Estimates from a network trained on simulations for materials that may not exist:

TbBO$_3$ [R$\bar{3}$c], (01$\bar{1}$2) slab / ML-r2SCAN+rVV10 (remark: 4f levels left out) / ionisation energy 6.89 eV
TmCrO4Br [C2/m], (001) surface / ML-r²SCAN (remark: 4f levels left out) / ionisation energy 7.61 eV
Fr$_2$SeS [Fmmm], (001) slab / ML-r2SCAN+rVV10 / ionisation energy 3.04 eV
La$_2$O(CO$_3$)$_2$ [P4$_2$/m], (121) slab / ML-r²SCAN / ionisation energy 6.35 eV
In$_2$SiS$_5$ [Cmc2$_1$], (130) slab / ML-r2SCAN+rVV10 / ionisation energy 6.39 eV
NdAs2O6F [C2/c], (110) surface / ML-r²SCAN (remark: 4f levels left out) / ionisation energy 8.17 eV
C$_{10}$H$_7$F$_3$N$_2$O$_2$ [P2$_1$], (10$\bar{1}$) slab / ML-r2SCAN+rVV10 / ionisation energy 5.91 eV
RbBr2 [P-1], (100) surface / ML-r2SCAN+rVV10 / ionisation energy 6.42 eV
Ag$_2$HgSe$_2$ [P2$_1$/c], (11$\bar{3}$) slab / ML-r2SCAN+rVV10 / ionisation energy 5.46 eV
Na$_2$Dy$_8$Pb$_6$O$_{24}$(O$_2$) [P$\bar{3}$], (10$\bar{1}$0) slab / ML-r²SCAN (remark: 4f levels left out) / ionisation energy 5.96 eV
MgRb2Te3 [C2/m], (100) surface / ML-r2SCAN+rVV10 / ionisation energy 3.96 eV
LiGdGeO$_4$ [P4$_1$22], (110) slab / ML-r²SCAN / ionisation energy 5.68 eV
FeMoO3 [Pna21], (120) surface / ML-r2SCAN+U / ionisation energy 4.86 eV
CsBiMoSe$_5$ [P3], (20$\bar{2}$1) slab / ML-r²SCAN / ionisation energy 4.93 eV
Li$_2$O$_2$ [Pnnm], (010) slab / ML-r²SCAN / ionisation energy 4.68 eV
CsScS2 [C2/c], (100) surface / ML-r²SCAN / ionisation energy 4.88 eV